Output of a DFT surrogate for materials that may not exist:

Task: estimate the ML-r2SCAN with HSE06 band edges result for the NiSb2–AlGaN2(0001) interface (remark: this method failed a lab check).
Answer: φ_Bn 1.60 eV

Q: What does ML-r2SCAN with HSE06 band edges give for the Y2Au–InAlP2(110) interface (remark: this method failed a lab check)?
A: The φ_Bn is 0.83 eV.